These calculated values have been blurred a little, so none is exact

[approximate hybrid DFT (HSE06)] alpha-quartz silica (space group P3_221, No. 154), substitutional Ge on the Si site paired with substitutional B on the Si site (remark: the host may rearrange around B_Si–Ge_Si(-3); some electrons of B_Si–Ge_Si(-3) may be the host's own; B_Si–Ge_Si(-3) may not be converged): association energy for B_Si (q = -1) + Ge_Si (q = -1) + e⁻ → (B_Si–Ge_Si) (q = -3) (energy released on pairing) = 1.19 eV
[approximate hybrid DFT (HSE06)] monoclinic hafnium oxide (space group P2_1/c, No. 14), substitutional Sc on the Hf site paired with substitutional In on the Hf site (remark: the host may rearrange around In_Hf–Sc_Hf(+1); the host may rearrange around In_Hf(+1)): association energy for In_Hf (q = +1) + Sc_Hf (q = 0) → (In_Hf–Sc_Hf) (q = +1) (energy released on pairing) = 0.39 eV
[approximate hybrid DFT (HSE06)] α-alumina (space group R-3c, No. 167), substitutional Ge on the Al site paired with substitutional Ge on the Al site (remark: some electrons of Ge_Al–Ge_Al(-4) may be the host's own; some electrons of Ge_Al(-3) may be the host's own): association energy for Ge_Al (q = -3) + Ge_Al (q = -1) → (Ge_Al–Ge_Al) (q = -4) (energy released on pairing) = -0.57 eV
[approximate hybrid DFT (HSE06)] diamond (carbon), substitutional S atom paired with a substitutional O atom (remark: O_C–S_C(0) has rearranged away from the named sites; O_C–S_C(-1) has rearranged away from the named sites): (0/-1) level relative to the valence band maximum = 3.91 eV
[approximate hybrid DFT (HSE06)] bulk 2H-molybdenum disulfide (space group P6_3/mmc, No. 194), diffusion of interstitial Ge, q = 0 (remark: r2SCAN's barrier changed by -0.16 eV from the smaller supercell to the larger, so it may not be converged in the cell's size): energy barrier for migration within the (0 0 1) plane = 0.81 eV
[approximate hybrid DFT (HSE06)] tetragonal rutile tin dioxide, H in an interstitial position paired with substitutional Ta on the Sn site: association energy for neutral pair from neutral constituents (energy released on pairing) = -0.5 eV
[approximate DFT (r2SCAN)] ordered ferroelectric HZO (space group Pc, No. 7), diffusion of interstitial C, q = -2: migration energy (E_m) parallel to [1 0 0] = 1.18 eV
[approximate hybrid DFT (HSE06)] diamond cubic Si (space group Fd-3m), S on Si's site next to Sn on Si's site: (+1/0) level relative to the valence band maximum = 1.23 eV
[approximate hybrid DFT (HSE06)] SiC (space group P63mc), Sn migration by the vacancy mechanism, 4H, on Si's site, paired with a vacancy of Si, charge 0, unpaired electrons: 2: energy barrier for migration within the (0 0 1) plane = 6.14 eV
[approximate hybrid DFT (HSE06)] bixbyite indium oxide (space group Ia-3, No. 206), Zr–vacancy pair moving on the In sublattice, q = -2: E_m (3D) = 3.18 eV
[approximate DFT (r2SCAN)] β-gallium oxide (space group C2/m, No. 12), diffusion of interstitial In, q = +3 (remark: In r2SCAN a form with the displaced host atom further from the guest, or the host further rearranged, lies up to 0.2 eV below the lowest compact form): migration energy (E_m) parallel to [0 1 0] = 1.16 eV
[approximate hybrid DFT (HSE06)] wurtzite GaN (space group P63mc), Sc on Ga's site next to Sc on Ga's site: association energy for E_F at the CBM (energy released on pairing) = -0.02 eV
[approximate hybrid DFT (HSE06)] monoclinic zirconia, substitutional Ge on the Zr site paired with substitutional Ga on the Zr site (remark: the host may rearrange around Ga_Zr–Ge_Zr(+2); the host may rearrange around Ga_Zr(+1)): association energy for Ga_Zr (q = +1) + Ge_Zr (q = +1) → (Ga_Zr–Ge_Zr) (q = +2) (energy released on pairing) = 0.77 eV
[approximate hybrid DFT (HSE06)] 2H-tungsten diselenide, W vacancy: (-1/-2) level relative to the valence band maximum = 1.18 eV
[approximate hybrid DFT (HSE06)] wurtzite zinc oxide (space group P6_3mc, No. 186), diffusion of interstitial Ag, q = +1: energy barrier for migration within the (0 0 1) plane = 1.06 eV
[approximate DFT (r2SCAN)] zinc-blende gallium arsenide (space group F-43m, No. 216), diffusion of interstitial Ge, q = 0: E_m (3D) = 1.04 eV